compound, functional, remark, W_sep [J m⁻²]
Ir(001)/NbB(111) stack, ML-r2SCAN+rVV10, this method failed a lab check, 5.6
NiAl(110) on BaSO4(001) (baryte structure), ML-r2SCAN+rVV10, this method failed a lab check, 0.5
Y(0001) on TiSi(001) (FeB structure), ML-r2SCAN+rVV10, this method failed a lab check, 2.8
Zn(0001)/YVO4(110) stack, ML-r2SCAN+rVV10, this method failed a lab check, 0.4
Pb(001) on BaSO4(001) (baryte structure), ML-r2SCAN+rVV10, this method failed a lab check, 0.3
K(110)/YF3(010) stack, ML-r2SCAN+rVV10, this method failed a lab check, 0.2
Pt(001)/V-terminated VB2(0001) stack, ML-r2SCAN+rVV10, this method failed a lab check, 6.1
Cu3Au(111)/Pd2Si(0001) stack, ML-r2SCAN+rVV10, this method failed a lab check, 2.8
CuZn(110)/LaOBr(001) stack, ML-r2SCAN+rVV10, this method failed a lab check, 0.3
Ga(010)/Ti-terminated Ti2AlN(0001) stack, ML-r2SCAN+rVV10, this method failed a lab check, 3.8
Ag(001)/corundum-type Ga2O3(11−20) stack, ML-r2SCAN+rVV10, this method failed a lab check, 0.9
Tl(0001)/MoB(110) stack, ML-r2SCAN+rVV10, this method failed a lab check, 1.5
Cd(0001)/KBr(110) stack, ML-r2SCAN+rVV10, this method failed a lab check, 0.3
Sr(001)/WSi2(001) stack, ML-r2SCAN+rVV10, this method failed a lab check, 2.1
Zn(0001)/SrF2(110) stack, ML-r2SCAN+rVV10, this method failed a lab check, 0.4
Nb(110)/Si-terminated W5Si3(110) stack, ML-r2SCAN+rVV10, this method failed a lab check, 4.2